Estimates for ideal, clean interfaces

| Formula | Method | Remark | Work per unit area to separate the interface into two free surfaces [J m-2] |
|---|---|---|---|
| trigonal Sb2Te(0001) on orthorhombic ScSi(001) | ML-estimated r2SCAN+rVV10 | - | 0.94 |
| TiSi2-type RuAl2(111) on orthorhombic Li2PdO2(001) | ML-estimated r2SCAN+rVV10 | - | 1.99 |
| hexagonal NbAu2(10-10) on tetragonal Sr2Nb5O9(001) | ML-estimated r2SCAN+rVV10 | - | 2.47 |
| orthorhombic Cu3Ge(001) on orthorhombic Ge2ON2(110) | ML-estimated r2SCAN+rVV10 | this method failed a lab check: work of separation | 1.48 |